Surrogate-model predictions

[surrogate HSE06] zinc-blende InP (F-43m), Ca at an In site beside substitutional As on the In sublattice: pair binding energy (As_In(+1) + Ca_In(-1) → As_In–Ca_In(0)) = 0.48 eV
[estimated HSE06] α-Al2O3, Cd substituting for Al adjacent to the W-on-Al substitution: binding energy of the neutral pair = 4.76 eV
[estimated HSE06] diamond-cubic Ge, nearest-neighbor pair of a titanium atom occupying a germanium site and strontium replacing a germanium atom: binding energy of the complex formed via Sr_Ge(+1) + Ti_Ge(0) → Sr_Ge–Ti_Ge(+1) = 0.58 eV
[estimated HSE06] wurtzite OZn (P6_3mc), vanadium at an interstitial site next to Sn substituting for Zn: pair binding energy (energy cost of separating the pair) for Sn_Zn^• + vanadium_i^• -> (Sn_Zn-vanadium_i)^•• = -0.16 eV
[ML-predicted HSE06] 4H-SiC (P63mc), substitutional sulfur on the silicon sublattice beside an In_C substitution: binding energy (attraction positive) for In_C(-1) + S_Si(+1) → In_C–S_Si(0) = 1.82 eV
[surrogate HSE06] zinc-blende GaAs, Cl at a site normally held by As as a nearest neighbour of interstitial Cl: reaction energy gain for Cl_As(0) + Cl_i(-1) → Cl_As–Cl_i(-1) = 1.04 eV
[ML-estimated HSE06] 2H-MoS2, complex of Al on the Mo site and As in place of one Mo atom: complex binding energy for total charge -1 = 0.59 eV
[ML-predicted HSE06] β-Si3N4, nearest-neighbor pair of a niobium atom occupying a silicon site and arsenic on the nitrogen site: pair binding energy for a Fermi level at mid-gap = 0.52 eV
[surrogate HSE06] α-quartz SiO2 (P3221), Ge replacing a Si atom beside Ba replacing a Si atom: fixed-charge binding energy (q = -2) = 0.09 eV
[estimated HSE06] cubic Y2O3 (Ia-3), F on O's site next to W on Y's site: pair binding energy (F_O(-1) + W_Y(-1) → F_O–W_Y(-2)) = 0.98 eV
[estimated HSE06] beta-Ga2O3 (C2/m), nearest-neighbor pair of Mo replacing a Ga atom and Al substituting for Ga: neutral binding energy = -0.01 eV
[surrogate HSE06] wurtzite GaN, complex of substitutional Sn on the Ga sublattice and a F_i interstitial: neutral complex dissociation energy = 3.14 eV